ML estimates for real and hypothetical materials (not simulated directly):

compound	theory	remark	hole barrier from the first layer into the second [eV]
Al$_{0.6875}$Ga$_{0.3125}$As$_{0.375}$P$_{0.625}$/InP heterojunction, (001) orientation, at the in-plane lattice constant of InP	ML-HSE06 + spin-orbit coupling	this method failed a lab check	0.14